A fitted model's guesses for materials that may not exist:

We ran ML-r2SCAN meta-GGA on amorphous SiO2/HfO2 with an oxide layer of 50% Be and 50% Ho (remark: a learned potential made the glass; this method failed a lab check; the HfO2 is largely crystalline) and found that its Vth change is -0.183 V.

We ran ML-r2SCAN meta-GGA on LiSr2O2Br (R-3m) and found that its ΔHf is -2.56 eV per atom.

When bilayer HfNbS4 is calculated with ML-r2SCAN+rVV10 (remark: this method failed a lab check), the work of separation is 0.325 J m⁻².

When IrBiO3 (Pc) is calculated with ML-r2SCAN+rVV10, the estimated bandgap energy is 0.07 eV.

We ran ML-r2SCAN+rVV10 on C17H16ClNO (P21) and found that its elastic shear modulus is 4.90 GPa.

We ran ML-r2SCAN meta-GGA on Ga4AuPt3 (P4/mmm) and found that its ΔHf is -0.49 eV per atom.

When PtGeSb (P-1) is calculated with ML-r2SCAN, quasi-harmonic to first order, the average linear CTE at 300 K (r2SCAN) is 8.4 ×10⁻⁶ K⁻¹.

When Eu3Si2As4 (P21/c) is calculated with ML-r2SCAN+rVV10, the ΔHf is -1.03 eV per atom.

We ran an ML model of a dielectric-dependent hybrid with spin–orbit coupling on BaHf0.75Ti0.25O3/BiYO3 on SrTiO3(001) (remark: this method failed a lab check) and found that its conduction band step from BaHf0.75Ti0.25O3 to BiYO3 is 0.49 eV.

We ran ML-r2SCAN+rVV10 on In2Y6C (Fm-3m) and found that its ΔHf is -0.54 eV per atom.

We ran ML-r2SCAN+rVV10 with HSE06 band edges on a MoN(11-20)/AlAs(110) stack, coincidence cell 3 (remark: this method failed a lab check) and found that its ΦBn is 0.85 eV.

When Al3Co6Fe(10-2) surface (P21/m) is calculated with ML-r2SCAN meta-GGA, the Ead of S using r²SCAN is -2.38 eV.

When the junction between AlAsP (P fraction 0.4375) and Ge (substrate: Ge(001)) is calculated with ML-HSE06 with spin–orbit coupling (remark: this method failed a lab check), the conduction band step from AlAs0.5625P0.4375 to Ge is 0.23 eV.

We ran ML-HSE06 hybrid DFT on a V(B) center in Sr2BN2Cl (Pnma) (remark: further charges may be stable) and found that its charge-state transition level (0/+) referenced to the VBM is 2.65 eV.

When amorphous As85Ta15 oxide is calculated with ML-HSE06 hybrid DFT (remark: a learned potential made the glass), the estimated band gap including tail states is 4.41 eV.

We ran ML-r2SCAN meta-GGA on Be3Y16Ra3P3O36F7 (R-3m) and found that its me* is 1.92 m_0.

We ran ML-r2SCAN meta-GGA on Mn2MoB4(015) surface (Immm) and found that its work function Φ is 4.53 eV.

We ran ML-r2SCAN meta-GGA on amorphous titanium bismuth aluminum oxide (Ti0.6Bi0.26Al0.14O1.8) (remark: a learned potential made the glass) and found that its static dielectric constant is 27.0.

We ran ML-r2SCAN meta-GGA on V2TiSb(101) surface (C2221) and found that its E_surf is 1.69 J m⁻².

We ran ML-r2SCAN meta-GGA on In13Ni6Na (I-4m2) and found that its compression modulus is 80 GPa.

When VPd3 on ZnS(001) is calculated with ML-r2SCAN with HSE06 band edges (remark: this method failed a lab check), the ΦBn is 1.35 eV.

When CsLiAgSb (Pna21) is calculated with ML-HSE06 hybrid DFT, the estimated bandgap energy is 1.48 eV.

We ran ML-HSE06 with spin–orbit coupling on the junction between CdS and In0.1875Ga0.8125As0.5Sb0.5 (substrate: InAs0.5625P0.4375(001)) (remark: this method failed a lab check) and found that its conduction band step from CdS to In0.1875Ga0.8125As0.5Sb0.5 is 0.19 eV.

When W6Sc3Na2RbO24 (P1) is calculated with ML-HSE06 hybrid DFT, the electronic dielectric constant is 3.55.

We ran ML-r2SCAN+rVV10 on the Cs_Mg + Mg_Cs antisite pair in MgCs2S3 (P-1) (charge: 0) and found that its energy required to interchange two atoms on nearby lattice sites is 2.08 eV.

When hexagonal NbN(10-11) on top of AlAs(110) is calculated with ML-r2SCAN+rVV10 (remark: this method failed a lab check), the work of separation is 2.44 J m⁻².

When Te2O3F2(001) surface (P-1) (from the bulk band edges) is calculated with ML-HSE06 hybrid DFT, the ionization potential is 7.96 eV.

We ran an ML model of a dielectric-dependent hybrid with spin–orbit coupling on the junction between LaInO3 and SrZr0.75Hf0.25O3 (substrate: KTaO3(001)) (remark: this method failed a lab check) and found that its conduction band step from LaInO3 to SrZr0.75Hf0.25O3 is 0.33 eV.

When Ru(10-10)/single-layer Bi2Se3 is calculated with ML-r2SCAN+rVV10, the rigid work of separation is 4.36 J m⁻².

When Ba4Se3S (Pm-3m) is calculated with ML-r2SCAN+rVV10, the compression modulus is 42.3 GPa.

We ran ML-r2SCAN meta-GGA on amorphous Si63Al23Sr14 oxide (remark: a learned potential made the glass) and found that its formation energy is -3.05 eV per atom.

We ran ML-r2SCAN with HSE06 band edges on a Ge(As) center in RuVAs (F-43m) (remark: further charges may be stable) and found that its charge-state transition level (-/0) referenced to the VBM is 0.00 eV.